Estimated by a model fitted to DFT

cubic TiN(100) on a half-Heusler DyNiSb(100) substrate was studied in ML-predicted r2SCAN+rVV10 (remark: this method failed a lab check: work of separation), where its work of separation equals 1.6 J/m².
Im-3m Cs(110) on P2/c Lu2WO6(001) was studied in ML-predicted r2SCAN+rVV10 (remark: this method failed a lab check: work of separation), where its work of separation equals 0.9 J/m².
rock-salt LiI(100) on an orthorhombic SrCaGe(001) substrate was studied in ML-predicted r2SCAN+rVV10, where its work of separation equals 0.6 J/m².
L12 ThRh3(111) on a cubic SrPd2(111) substrate was studied in ML-predicted r2SCAN+rVV10, where its work of separation equals 2.9 J/m².
cubic MgPd(110) on an orthorhombic IrGe(001) substrate was studied in ML-predicted r2SCAN+rVV10, where its work of separation equals 2.4 J/m².
Within ML-predicted r2SCAN+rVV10, hexagonal Sc5Ge3(10-10) on a hexagonal Zr5Al3C(10-10) substrate is found to have a work of separation of 3.5 J/m².
Within ML-predicted r2SCAN+rVV10, L21 Co2MnAl(111) on a C15 LuIr2(111) substrate is found to have a work of separation of 4.8 J/m².
Within ML-predicted r2SCAN+rVV10, SiO2(110) [I-42d] on a β-PbF2(111) substrate is found to have a work of separation of 2 J/m².
CsCl-type ThTe(110) on an orthorhombic CsO(011) substrate was studied in ML-predicted r2SCAN+rVV10 (remark: this method failed a lab check: work of separation), where its work of separation equals 0.3 J/m².
Within ML-predicted r2SCAN+rVV10, Im-3m Fe(110) on Ia-3 AgSbF6(110) (remark: this method failed a lab check: work of separation) is found to have a work of separation of 1.2 J/m².
tetragonal MoSi2(101) on a monoclinic CuAl(11-2) substrate was studied in ML-predicted r2SCAN+rVV10, where its work of separation equals 3 J/m².
P63/mmc Co(10-11) on I-42d CuBS2(110) was studied in ML-predicted r2SCAN+rVV10 (remark: this method failed a lab check: work of separation), where its work of separation equals 2 J/m².
Within ML-predicted r2SCAN+rVV10, P-3m1 La2O2S(0001) on Pbcm PbO(100) is found to have a work of separation of 0.4 J/m².
orthorhombic OsAs2(010) on a 4H SiC(0001)A substrate was studied in ML-predicted r2SCAN+rVV10, where its work of separation equals 3.4 J/m².
Immm Sr2PdO3(001) on Cmc21 Gd3GaO6(110) was studied in ML-predicted r2SCAN+rVV10, where its work of separation equals 1.1 J/m².
Within ML-predicted r2SCAN+rVV10, fcc Rh(110) on an orthorhombic Y3Ge5(001) substrate is found to have a work of separation of 4.3 J/m².
tetragonal YB4(110) on a monoclinic Ni3Sn4(100) substrate was studied in ML-predicted r2SCAN+rVV10, where its work of separation equals 3.3 J/m².
Pm-3m LuMg(111) on P63/mmc CaIn2P2(0001) was studied in ML-predicted r2SCAN+rVV10 (remark: this method failed a lab check: work of separation), where its work of separation equals 2.7 J/m².
Within ML-predicted r2SCAN+rVV10, fcc Au(111) on a hexagonal LaBr3(10-10) substrate (remark: this method failed a lab check: work of separation) is found to have a work of separation of 0.4 J/m².
Within ML-predicted r2SCAN+rVV10, fcc Au(110) on a δ-NbN(100) substrate is found to have a work of separation of 1.8 J/m².
Within ML-predicted r2SCAN+rVV10, orthorhombic Pd3Te2(110) on a rhombohedral Bi(01-12) substrate is found to have a work of separation of 1.2 J/m².
Within ML-predicted r2SCAN+rVV10, hexagonal SrAg5(11-21) on a L12 ScRh3(111) substrate is found to have a work of separation of 2.5 J/m².
Within ML-predicted r2SCAN+rVV10, hexagonal Hf(0001) on a L12 NbIr3(100) substrate is found to have a work of separation of 6.5 J/m².
Within ML-predicted r2SCAN+rVV10, P63/mmc Re(10-10) on R-3c Al2O3(0001) (remark: this method failed a lab check: work of separation) is found to have a work of separation of 1.7 J/m².